| Crystal | Symmetry | System | Theory | Remark | Result |
|---|---|---|---|---|---|
| palladium (Pd) | - | dilute-limit Ni incorporation | ML-r2SCAN meta-GGA | - | solution enthalpy referenced to the pure solute element 0.03 eV |
| GaP0.8125As0.1875/InP0.4375As0.5625 heterojunction, pseudomorphic on In0.9375Ga0.0625As(110) | - | - | ML-HSE06 with spin–orbit coupling | this method failed a lab check | hole barrier from GaAs0.1875P0.8125 into InAs0.5625P0.4375 0.25 eV |
| AlAs0.8125Sb0.1875/Al0.75Ga0.25Sb on GaSb(001) | - | - | ML-HSE06 with spin–orbit coupling | this method failed a lab check | electron barrier from AlAs0.8125Sb0.1875 into Al0.75Ga0.25Sb 0.61 eV |
| BeGeAsP | Cc | Mg_{As} defect | an ML model of the study of a defect (r²SCAN, against HSE06's band edges) | further charges may be stable | E_f(defect) at EF = (EV + EC)/2 for the most favorable chemical potentials 2.43 eV |
| BiCs3Te3 | C2/c | - | ML-r²SCAN+rVV10 | - | shear modulus 4.46 GPa |
| ZnNd2BaO5 | I4/mcm | - | ML-r²SCAN+rVV10 | - | electron band mass 0.83 m_0 |
| Pnnm CaBr2(110) on P63mc GaN(10-10) | - | - | ML-r²SCAN+rVV10 with HSE06 band edges | - | hole barrier from CaBr2 into GaN -0.88 eV |
| Ni3Mo2O8(TeO3) | C2/m | - | ML-r²SCAN+U and HSE06 | - | static relative permittivity 9.3 |
| RhSiSbO6 | P-31c | - | ML-r2SCAN meta-GGA | - | hole effective mass mh* 3.5 m_0 |
| MnZn3S4 | P-43m | pair of Zn_Mn and Mn_Zn antisite defects, charge: 0 | ML-r2SCAN meta-GGA | - | antisite pair formation energy (nearby sites) 0.00 eV |
| MnLaC | P21/c | - | ML-r2SCAN meta-GGA | - | estimated energy band gap 0.00 eV |
| CrBi2O5 | Ama2 | - | ML-r²SCAN+U | - | hole effective mass mh* 3.00 m_0 |
| amorphous Si91Sc9 oxynitride with 6% N | - | - | an ML model of a learned potential | - | volumetric mass density 2.34 g/cc |
| CeThMgSeO4 | P4/mmm | - | ML-HSE06 hybrid DFT | - | estimated energy band gap 1.34 eV |
| BaZrO3(100) [Pm-3m]/Sc2S3(001) [Fddd] heterojunction | - | - | ML-r²SCAN+rVV10 with HSE06 band edges | - | hole barrier from BaZrO3 into Sc2S3 -1.72 eV |
| Mg6ScBe2InTe10 | P4 | (001) surface, from the bulk band edges | ML-HSE06 hybrid DFT | - | valence band maximum below the vacuum level 4.96 eV |